These calculated values have been blurred a little, so none is exact

approximate r²SCAN predicts that migration of the As interstitial in rhombohedral YOF (q=-1) (remark: The lowest form's or the saddle's largest moves, in the smaller cell and then in HSE06, add up to over 0.8 Å, so HSE06's value is less sure) has a 3D migration barrier of 0.67 eV.
approximate HSE gives a complex of substitutional Si on the Hf site and substitutional In on the Hf site (Si<sub>Hf</sub>–In<sub>Hf</sub>) in monoclinic HfO<sub>2</sub> an association energy (In<sub>Hf</sub><sup>-</sup> + Si<sub>Hf</sub><sup>0</sup> -> (In<sub>Hf</sub>–Si<sub>Hf</sub>)<sup>-</sup>, positive means attraction) of 0.24 eV.
approximate r²SCAN predicts that migration of the vanadium interstitial in diamond-cubic C (q=+1) has a 3D migration barrier of 3.19 eV.
approximate HSE predicts that a complex of a missing Al atom and substitutional Mg on the Al site (v<sub>Al</sub>–Mg<sub>Al</sub>) in theta-Al<sub>2</sub>O<sub>3</sub> (remark: Mg_Al–v_Al can rearrange into a lower defect) has an association energy (Mg<sub>Al</sub><sup>-</sup> + v<sub>Al</sub><sup>-</sup> -> (Mg<sub>Al</sub>–v<sub>Al</sub>)<sup>2-</sup>, positive means attraction) of -0.06 eV.